Estimates, from a fitted model

# ML-estimated volume per atom [Å³]; ML-estimated total thermal conductivity [W/mK]; ML-estimated melting point T_m [K]; ML-estimated heat of formation [eV per atom]; ML-estimated bulk modulus [gigapascals]
PrCd₃As₃ | 25 1.84 1300 -0.57 56
GdFe₁.₈₈Rh₀.₁₂ | 17.0 8.1 1500 -0.17 101
Nd4GaBiS9 | 23 0.74 1600 -1.8 64
Sr₃Yb₆Ni₄B₂O₁₉ | 11.7 3.26 2000 -2.9 143
BiBr₃O₉ | 15.6 1.06 590 -0.20 33.4
Mn₃Co₂Lu₀.₁₅O₇.₈₅ | 10.0 4.34 1700 -1.8 176
HfH6C3I3NO | 18.1 1.49 640 -0.55 11.6
SnH₆C₃Br₃FO | 16.3 0.97 390 -0.54 9.1
Pt2AuBi | 17.9 15.0 1200 -0.11 164
Nd₁.₈La₀.₂Ti₂O₇ | 12.4 1.54 2000 -3.6 175
Ca₄DyBi₃O₁₀ | 15.8 1.29 1500 -2.5 67
K₂Mg₂TeO₆ | 13.7 2.69 1600 -2.2 78
RbPrW₂O₈ | 14.3 2.36 1600 -2.7 95
BaSiP₂O₈ | 12.4 3.42 1400 -3.0 79
K₃DyH₂Si₃O₁₀ | 13.9 1.39 1300 -2.8 52
LiYbP₂O₇ | 12.2 3.50 1500 -3.0 79
NbHg₂ | 19.4 17.5 1200 0.05 115
K₂Mn₄InHO₁₁ | 12.5 2.51 1400 -1.9 80
Cd₂N₂O₇F₂ | 13.0 1.41 700 -0.9 37.9
NaRb₂YCl₆ | 30 0.95 1000 -2.5 19.8
Sb₂N₅Cl₁₁ | 27 1.15 290 -0.39 8.1
monoclinic Li₆PS₅Br [Cc, monoclinic] | 18.8 1.48 1100 -1.3 31.6
NaCd₆Br₆ | 29 0.54 680 -0.9 24.0
ZnCuTeBr₂S₃ | 26 1.06 700 -0.46 26.1